Machine-learning estimates for materials that may not exist (not first-principles results)

Within ML-DFT-r2SCAN, hexagonal Tc₄FeZnN₂ [P6̄m2, #187] is found to have an electrical resistivity times electron MFP of 16.1 ×10⁻¹⁶ Ω m². Within ML-DFT-r2SCAN, hexagonal Ta₂PdZn₃ [P6₃/mmc, #194] is found to have an electrical resistivity times electron MFP of 14.2 ×10⁻¹⁶ Ω m².